Approximate values from a learned model for possibly hypothetical materials (not simulated directly):

Crystal	Space group	System	Method	Activation energy for migration [eV]
RaGeN2	Pna21	Ra migration by the vacancy mechanism, charge: 2, path: the easiest	ML-r2SCAN on a learned potential's paths	0.94
Ca2HfO4	Pbam	V_{O} migration, ion charge: -2, path: the easiest	ML-HSE06 on a learned potential's paths	0.82